Machine-learning estimates, not calculations

ML-predicted r2SCAN+rVV10 gives CaZn2P2(0001) [P-3m1] with a ZrMo2(111) [Fd-3m] overlayer (remark: this method failed a lab check: work of separation) a work of separation of 2.98 J/m².
ML-predicted r2SCAN+rVV10 gives KDyS2(10-14) [R-3m] with a HfMo2(100) [Fd-3m] overlayer (remark: this method failed a lab check: work of separation) a work of separation of 1.61 J/m².
ML-predicted r2SCAN+rVV10 gives tungsten diselenide (0001) [P63/mmc] with a zirconium(10-11) [P63/mmc] overlayer (remark: this method failed a lab check: work of separation) a work of separation of 1.81 J/m².
ML-predicted r2SCAN+rVV10 gives P213 RhSi(110) on Cmcm YSi(111) a work of separation of 2.58 J/m².
ML-predicted r2SCAN+rVV10 gives magnesium titanate (0001) [R-3] with an aluminum tetraoxycarbide (110) [Cmc21] overlayer a work of separation of 1.75 J/m².
ML-predicted r2SCAN+rVV10 gives P-4m2 CdZnTe2(001) [zincblende (100)] on Pm-3m CsBr(110) a work of separation of 0.36 J/m².
ML-predicted r2SCAN+rVV10 predicts that I4/mcm Nb5Si3(110) on C2/m SrBi2O4(100) (remark: this method failed a lab check: work of separation) has a work of separation of 1.62 J/m².
ML-predicted r2SCAN+rVV10 predicts that Ba3Nb2O8(01-12) [R-3m] with a tungsten carbide (10-10) [P-6m2] overlayer (remark: this method failed a lab check: work of separation) has a work of separation of 0.78 J/m².
ML-predicted r2SCAN+rVV10 gives strontium nitride iodide (0001) [R-3m] with a titanium(0001) [P63/mmc] overlayer (remark: this method failed a lab check: work of separation) a work of separation of 0.85 J/m².
ML-predicted r2SCAN+rVV10 predicts that Ir4Si5(001) [P21/m] with a gold(111) [Fm-3m] overlayer has a work of separation of 2.39 J/m².
ML-predicted r2SCAN+rVV10 predicts that bismuth diselenide (100) [C2/m] with a zinc gallate (110) [Fd-3m] overlayer has a work of separation of 1.01 J/m².
ML-predicted r2SCAN+rVV10 gives dirhodium phosphide (100) [Fm-3m] with a CuAl(001) [C2/m] overlayer a work of separation of 5.53 J/m².
ML-predicted r2SCAN+rVV10 predicts that Fm-3m SrO(100) on P-421m BaSe3(001) has a work of separation of 0.41 J/m².
ML-predicted r2SCAN+rVV10 gives beryllium telluride (110) [F-43m] with a Gd3BiO3(100) [C2/m] overlayer a work of separation of 1.11 J/m².
ML-predicted r2SCAN+rVV10 gives ditungsten carbide (101) [Pbcn] with a calcium(111) [Fm-3m] overlayer a work of separation of 2.56 J/m².
ML-predicted r2SCAN+rVV10 gives sodium bifluoride (01-12) [R-3m] with a pentatitanium trisilicide (10-10) [P63/mcm] overlayer (remark: this method failed a lab check: work of separation) a work of separation of 1.1 J/m².